Surrogate-model predictions

| Compound | Theory | Remark | Work of separation W_sep [J/m²] |
|---|---|---|---|
| Y₅Si₃(0001)/Zr₃Al₃C₅(0001) interface | ML-estimated r2SCAN+rVV10 | - | 2.28 |
| niobium arsenide (001)/magnesium hydride (100) interface | ML-estimated r2SCAN+rVV10 | this method failed a lab check: work of separation | 2.4 |
| YPt₃(100)/cubic cesium lead bromide (100) interface | ML-estimated r2SCAN+rVV10 | this method failed a lab check: work of separation | 1.41 |
| Fd-3m LaPt2(100) on P-3m1 PtSe2(0001) | ML-estimated r2SCAN+rVV10 | - | 1.41 |
| tantalum diboride (0001)/tin monosulfide (100) interface | ML-estimated r2SCAN+rVV10 | this method failed a lab check: work of separation | 2.19 |
| HoAuSn(110)/potassium sulfide (111) interface | ML-estimated r2SCAN+rVV10 | - | 0.55 |
| I4/mmm NbGa3(101) on P4/mmm CoPt(100) | ML-estimated r2SCAN+rVV10 | - | 3.92 |
| CaTi₂O₄(010)/tantalum phosphide (101) interface | ML-estimated r2SCAN+rVV10 | - | 2.01 |